Estimates, from a fitted model

Columns: ML-estimated shear modulus G [GPa]; ML-estimated thermal conductivity [W/(m K)]; ML-estimated atomic volume [Å³]; ML-estimated melting point [K]
H4MoNiO6 23.7 2.33 10.13 830
yttrium nitride (Y3N2) 56 25.1 18.02 2200
magnesium barium germanide (Mg1.84Ba0.16Ge) 43.7 3.26 22.6 1300
Mg3Ta2Se8 24.4 1.02 22.9 1400
C6SiSn3Ti10 114 32.0 13.47 2300
titanium cobalt chromium oxide (Ti0.885Co0.0336Cr0.0784O0.0018) 39.4 6.5 16.75 1500
strontium lutetium aluminum oxide (SrLu2Al2O7) 111 3.28 11.03 2100
CeAlSi0.2Ge0.8 52 2.19 22.4 1700
Ni4Sb10.63Sn1.37 40.3 20.1 22.6 950
Al4Ir17 intermetallic 159 32.2 14.05 2200
rubidium aluminum technetium sulfide (RbAl2TcS7) 13.1 1.31 24.1 1100
hafnium oxide (HfO) 132 12.6 12.10 2900
Ba0.94Cs0.06F2 23.3 4.32 20.3 1600
aluminum germanide (AlGe2) 36.3 31.4 19.42 770
Pd3Se4 20.8 7.7 20.2 1000
PrHO 51 3.15 14.47 1900
As2CoCu2PSr 42.0 8.6 17.35 1200
copper selenide (Cu3Se) 27.5 5.5 15.11 1100
Zr4Sb9.76Sn2.24 40.7 9.1 24.9 1400
manganese sulfide (Mn2S3) 32.9 2.58 18.48 1200
silver manganese indium selenide (AgMnInSe3) 14.2 0.76 26.4 1200
MgMo2 intermetallic (space group #227) 62 23.9 16.93 1800
niobium vanadium carbide (Nb0.92V0.08C0.964) 203 38.9 11.03 3400
titanium cobalt boride (TiCo0.8B1.17) 161 33.9 10.14 2200
K2CuO2 18.8 2.49 18.23 1100
samarium neodymium boride (Sm0.15Nd0.85B6) 105 58 10.07 2900
Zr3Si0.75C2Ge0.25 119 24.4 14.91 2700
barium yttrium copper telluride (Ba2YCu3Te7) 20.1 2.53 28.8 1300
Tb6Al5 36.1 2.03 24.5 1300
BeO0.99S0.01 156 180 7.09 2500
F3N 2.87 2.02 15.70 77
Al4As4CdTe 33.2 7.0 24.5 1600